Estimates, from a fitted model

For each compound: ML-estimated volume per atom [Å³]; ML-estimated formation enthalpy [eV/atom]; ML-estimated total thermal conductivity [W/(m K)]; ML-estimated melting point T_m [K]; ML-estimated rigidity modulus [GPa]
TaH7BrO2N8: 11.40 -0.24 1.5 510 8
Ni<sub>3</sub>Pb: 13.51 -0.01 23 1264 53
SrNiAsHO<sub>5</sub> (P2<sub>1</sub>2<sub>1</sub>2<sub>1</sub>, No. 19): 11.78 -1.9 2.3 1431 43
K<sub>5</sub>Nb<sub>2</sub>WBrO<sub>10</sub>: 17.90 -2.5 1.0 1306 20
C<sub>3</sub>F<sub>7</sub>GaSe<sub>2</sub>: 16.21 -1.5 1.3 384 6.6
Li<sub>5</sub>H<sub>7</sub>BrO<sub>2</sub>Pd: 11.04 -1.0 1.5 682 16
TiH4OCl6: 19.51 -1.2 1.2 294 5.3
CaCeMn2S6: 20.6 -1.6 1.7 1443 31
Sn<sub>0.36</sub>Ge<sub>0.64</sub>Se: 24.5 -0.36 0.9 853 17
As2Se2O3: 19.62 -0.8 1.9 515 10
Ag2PbO3: 15.18 -0.53 1.5 1027 17
Mn<sub>2</sub>Al<sub>3</sub>Fe<sub>4</sub>Co: 12.28 -0.26 9 1555 80
Ag4Au0.8Ir0.2: 16.89 0.02 130 1157 35
CuC<sub>7</sub>S<sub>3</sub>I<sub>2</sub>F<sub>4</sub>: 19.17 -0.35 1.6 530 5.5
Ba2YCu2Bi2O4: 19.94 -2.0 3.5 1424 34
Cs1.9Rb0.1Te: 50.8 -1.3 0.64 955 5.3
InH<sub>5</sub>Si<sub>5</sub>NCl<sub>3</sub>: 18.74 -0.44 2.0 564 8
LaBAs (Pnma, No. 62): 19.76 -1.0 7.1 1975 52
Ca8GeO6: 17.15 -2.7 2.9 2075 51
Nd<sub>2</sub>SrNiO<sub>5</sub>: 13.96 -3.0 2.4 2220 66
SrPr2Ta2O9 (Cmc21): 13.98 -3.5 1.1 2072 71
Na<sub>2</sub>In<sub>2</sub>Pt: 23.0 -0.40 29 925 19
Na<sub>2</sub>FeGe<sub>2</sub>O<sub>6</sub>: 13.19 -1.9 2.6 1310 27
I<sub>2</sub>HC<sub>5</sub>O<sub>4</sub>: 16.98 -0.31 2.2 490 6.0